Estimated by a model fitted to DFT

C2/m NbTe2(20-1) on Fm-3m SrF2(110) by ML-r2SCAN+rVV10 (remark: this method failed a lab check: work of separation) => ideal work of separation (W_sep) 0.27 J/m2
BaCu2Se2(100) on KTaO3(110) by ML-r2SCAN+rVV10 => ideal work of separation (W_sep) 1.4 J/m2
MgAu(100) on TaRu(110) by ML-r2SCAN+rVV10 => ideal work of separation (W_sep) 3.19 J/m2
NbAs(101) on ZnTe(110) by ML-r2SCAN+rVV10 (remark: this method failed a lab check: work of separation) => ideal work of separation (W_sep) 1.34 J/m2
Fm-3m TiN(100) on P-6m2 InSe(0001) by ML-r2SCAN+rVV10 (remark: this method failed a lab check: work of separation) => ideal work of separation (W_sep) 0.5 J/m2
P-1 HfZrO4(001) [baddeleyite (001)] on Cmcm InBr(010) by ML-r2SCAN+rVV10 => ideal work of separation (W_sep) 0.4 J/m2
Co2MnGa(110) on PtGe(101) by ML-r2SCAN+rVV10 => ideal work of separation (W_sep) 3.2 J/m2
TiAl(101) bonded to rock salt-structured NaCl(001) by ML-r2SCAN+rVV10 (remark: this method failed a lab check: a work of adhesion's change between two substrates) => separation work 0.35 J/m2
V3B4(001) on YMg(110) by ML-r2SCAN+rVV10 => ideal work of separation (W_sep) 3.17 J/m2
Ru5Si3(010) on IrO2(100) by ML-r2SCAN+rVV10 => ideal work of separation (W_sep) 3.5 J/m2
MnAs(10-10) on Bi4Se3(0001) by ML-r2SCAN+rVV10 => ideal work of separation (W_sep) 0.51 J/m2
ZrSi2(010) on LiPb(11-20) by ML-r2SCAN+rVV10 => ideal work of separation (W_sep) 1.84 J/m2
Pa-3 PdSb2(100) on Cmcm YGe(010) by ML-r2SCAN+rVV10 => ideal work of separation (W_sep) 1.7 J/m2
Pnma BaH2(001) on P63mc BeO(10-10) by ML-r2SCAN+rVV10 => ideal work of separation (W_sep) 0.68 J/m2
NiSb(0001) on YPO4(100) by ML-r2SCAN+rVV10 (remark: this method failed a lab check: work of separation) => ideal work of separation (W_sep) 1.09 J/m2
Al(110) on ZrSi2(021) by ML-r2SCAN+rVV10 => ideal work of separation (W_sep) 1.98 J/m2